# Properties predicted by machine learning

| crystal | method | remark | per-atom formation energy [eV per atom] |
|---|---|---|---|
| amorphous Zr80Sn20 oxide | ML-r2SCAN+rVV10 | a learned potential made the glass | -3.28 |